Estimates for ideal, clean interfaces

| Crystal | Functional | Remark | Interfacial work of separation [J/m^2] |
|---|---|---|---|
| fcc Ni(100)/trigonal CaCd$_{2}$Sb$_{2}$(10-11) junction | ML-predicted r2SCAN+rVV10 | this method failed a lab check: work of separation | 2.2 |
| cubic ScAl$_{3}$(110)/orthorhombic PdS$_{2}$(001) junction | ML-predicted r2SCAN+rVV10 | this method failed a lab check: work of separation | 1.6 |
| bcc W(110)/tetragonal CuGaSe$_{2}$(110) junction | ML-predicted r2SCAN+rVV10 | this method failed a lab check: work of separation | 2.5 |
| tetragonal ZnCN$_{2}$(110)/scheelite CaWO$_{4}$(101) junction | ML-predicted r2SCAN+rVV10 | - | 1 |
| orthorhombic Mo$_{2}$C(101)/tetragonal Rb$_{2}$HgO$_{2}$(110) junction | ML-predicted r2SCAN+rVV10 | this method failed a lab check: work of separation | 1.9 |
| film of In(101) on Y$_{2}$SiO$_{5}$(001) | ML-predicted r2SCAN+rVV10 | this method failed a lab check: a work of adhesion's change between two substrates | 0.8 |
| Fm-3m LaTe(100) on Pm-3m Ca3PN(100) | ML-predicted r2SCAN+rVV10 | this method failed a lab check: work of separation | 1.4 |
| Fd-3m C(111) on Imma Ca3GeO(011) | ML-predicted r2SCAN+rVV10 | - | 3.3 |
| W(110) on MgAl2O4(001) (spinel structure) | ML-predicted r2SCAN+rVV10 | this method failed a lab check: a work of adhesion's change between two substrates | 1.2 |
| tetragonal Cr$_{5}$B$_{3}$(101)/orthorhombic SrSnO$_{3}$(001) junction | ML-predicted r2SCAN+rVV10 | this method failed a lab check: work of separation | 3 |
| C15 YRh$_{2}$(100)/tetragonal RbAlF$_{4}$(001) junction | ML-predicted r2SCAN+rVV10 | this method failed a lab check: work of separation | 0.5 |
| rhombohedral Sb$_{2}$Te$_{3}$(0001)/tetragonal Ba$_{2}$OTe(001) junction | ML-predicted r2SCAN+rVV10 | - | 0.4 |
| film of Al(111) on BaO(110) | ML-predicted r2SCAN+rVV10 | this method failed a lab check: a work of adhesion's change between two substrates | 1.4 |
| orthorhombic NiGe(101)/orthorhombic TiGe$_{2}$(001) junction | ML-predicted r2SCAN+rVV10 | - | 2.7 |
| Pmc21 InGaN2(100) [wurtzite (11-20)] on Pm-3m SrTiO3(110) | ML-predicted r2SCAN+rVV10 | - | 1.5 |
| P42/mnm RuO2(101) on R-3c NdAlO3(10-11) | ML-predicted r2SCAN+rVV10 | this method failed a lab check: work of separation | 1.4 |
| film of Pd(111) on NaCl(110) | ML-predicted r2SCAN+rVV10 | this method failed a lab check: a work of adhesion's change between two substrates | 0.7 |
| cubic ScAl$_{3}$(111)/orthorhombic Li$_{2}$PdO$_{2}$(011) junction | ML-predicted r2SCAN+rVV10 | this method failed a lab check: work of separation | 1.2 |
| 1T'-MoTe$_{2}$(001)/rhombohedral RbSmO$_{2}$(10-11) junction | ML-predicted r2SCAN+rVV10 | this method failed a lab check: work of separation | 0.4 |
| hexagonal NiSb(10-10)/L12 VIr$_{3}$(110) junction | ML-predicted r2SCAN+rVV10 | - | 2.9 |
| C2/m BiSe2(100) on I-42d CuGaTe2(110) | ML-predicted r2SCAN+rVV10 | - | 0.7 |
| orthorhombic NiSi(011)/cubic PtAl(100) junction | ML-predicted r2SCAN+rVV10 | - | 2.6 |
| hexagonal WC(10-10)/cubic GeTe(110) junction | ML-predicted r2SCAN+rVV10 | this method failed a lab check: work of separation | 1.3 |
| B2 YAg(110)/monoclinic ScNbO$_{4}$(010) junction | ML-predicted r2SCAN+rVV10 | this method failed a lab check: work of separation | 1.8 |